However they are worded, all statements below give machine-learned estimates of the named method's results, not calculations or measurements. Some random noise has been added.

The pair binding energy obtained with ML-estimated HSE06 for one Bi atom in place of a host O atom adjacent to an extra Au atom between lattice sites in Hf0.5Zr0.5O2 in hafnia's polar orthorhombic form, with Hf and Zr in alternate (001) planes (remark: all defects neutral) is about 1.6 eV.
The interfacial work of separation (both surfaces relaxed, impurity retained by the one that binds it more strongly) for lithium niobate-type LiNbO3(11-20) coated with Au(111), with Cl at a coverage of 1/3 ML at the boundary (remark: not checked against measurements), according to ML-estimated r2SCAN, is 0.1 J/m2.
Our ML-estimated HSE06 estimate of the pairing energy (isolated neutral defects minus neutral pair, positive if bound) for a single W interstitial in the first coordination shell of one Zr atom in an interstitial position in tetragonal SrTiO3 is 0.7 eV.
When a defect pair in monolayer MoS2 with a single Ag adatom next to an added Al atom on top of the layer is treated with ML-estimated HSE06, the pair dissociation energy (energy needed to split the neutral pair into isolated neutral defects) is 1.6 eV.
Note that the ML-estimated HSE06 pair binding energy (neutral charge states, negative if unbound) for a pair of adjacent defects in InGaZnO4 (P2/m) comprising S on the O sublattice and an interstitial Al atom is -0.79 eV.
ML-estimated HSE06 puts the association energy (energy released on pairing, with all species neutral) for the Be-on-Ge substitution paired with Hf at a site normally held by Ge at nearest-neighbour distance in germanium at 0.8 eV.
